formula; space group; method; average electron effective mass [m_e]
Y5CuS8; I-4; ML-r²SCAN; 0.80
SrAlNbO5; C2/c, no. 15; ML-r²SCAN; 1.53